Estimates for ideal, clean interfaces

compound; method; ideal work of separation (W_sep) [J/m^2]
orthorhombic CaSO₄(100) with a trigonal Hf₂N₂S(0001) overlayer; ML-predicted r2SCAN+rVV10; 0.8
Cmmm Nb5B6(010) on P42/mnm MoO2(100); ML-predicted r2SCAN+rVV10; 3.3